crystal  method  specific interface energy γi [J/m^2]
YC₂ on top of diamond(110)  ML-DFT (r2SCAN)  3.73
YSn₃ on top of CdS(0001̄)  ML-DFT (r2SCAN)  -0.84
ZrAs on top of 3C-SiC(001)  ML-DFT (r2SCAN)  2.14
W on top of Ge(111)  ML-DFT (r2SCAN)  1.81
YAu on top of 6H-SiC(0001)  ML-DFT (r2SCAN)  1.49
CaGe on ZnTe(001)  ML-DFT (r2SCAN)  -0.77
Ti₅Si₃ on top of In₂AsP(001)  ML-DFT (r2SCAN)  0.13
HfGe₂ on top of AlGaSb₂(110)  ML-DFT (r2SCAN)  0.79
PdSn on top of ZnO(0001̄)  ML-DFT (r2SCAN)  1.30
Sm on top of AlGaAs₂(001)  ML-DFT (r2SCAN)  -3.07
Rh₂Ge on top of ZnSe(001)  ML-DFT (r2SCAN)  1.17
Co₂Si on top of Si(001)  ML-DFT (r2SCAN)  0.85
FePt on top of GaP(001)  ML-DFT (r2SCAN)  1.11
Ti2AlC on 3C-SiC(110)  ML-DFT (r2SCAN)  0.49
Mo3Si on CdZnTe2(001)  ML-DFT (r2SCAN)  1.64
Cr3Ga on GaN(0001)  ML-DFT (r2SCAN)  2.21
Yb on Cd2SeTe(110)  ML-DFT (r2SCAN)  -3.66
RhAs on top of Si(001)  ML-DFT (r2SCAN)  0.22
Co₂Si on top of GaN(0001̄)  ML-DFT (r2SCAN)  2.23
CuGa₂ on top of Si(111)  ML-DFT (r2SCAN)  0.67
VRh on CdSe(0001)  ML-DFT (r2SCAN)  0.60
Zr₂Ga on top of β-Ga₂O₃(100)  ML-DFT (r2SCAN)  -2.61
TaRh₃ on top of Si(110), with In segregation  ML-DFT (r2SCAN)  -0.34
ScRh on top of BeTe(001)  ML-DFT (r2SCAN)  0.56
NbRh₃ on top of Si(111)  ML-DFT (r2SCAN)  -1.13
Er₂Pt on top of GaP(001)  ML-DFT (r2SCAN)  -0.87
Pt2Ga3 on Si(001)  ML-DFT (r2SCAN)  0.62
Ni₂B on top of Ga₂AsSb(001)  ML-DFT (r2SCAN)  1.10
ScNiGa₂ on top of AlGaAs₂(001)  ML-DFT (r2SCAN)  0.47
ZrGa on top of O-terminated diamond(111)  ML-DFT (r2SCAN)  -5.68
RuAl on top of Si(111), with B segregation  ML-DFT (r2SCAN)  0.33
ScPd₃ on top of BP(001)  ML-DFT (r2SCAN)  0.91